Surrogate-model predictions for known or invented materials.

1. BaMn2P2 (I4/mmm), neutral Ba vacancy, Ba-rich: ML-DFT (r2SCAN) formation energy E_f 3.82 eV